formula, space group, case, functional, remark, result
AuIn2/Si (111) metal-semiconductor junction, -, -, ML-r2SCAN, -, interfacial energy γ 0.77 J/m2
triclinic Be6Mg4O20Pt5, P-1, (011) slab, ML-r2SCAN, -, specific surface energy 1.57 J/m2
NiSi2 (110)/ZrNCl monolayer junction, -, -, ML-r²SCAN+rVV10, -, work of adhesion W_adh for rigid separation 0.28 J/m2
GaAs1−xPx (x = 0.4375)/InxGa1−xP (x = 0.3125) heterojunction grown on GaAs0.5P0.5(001), -, -, ML-HSE06+SOC, this method failed a lab check, conduction band offset of the second layer with respect to the first layer -0.05 eV